{"compound": "KNiV3O9", "space_group": "P312", "method": "ML-r2SCAN+U", "modulus of rigidity (G) [GPa]": 25}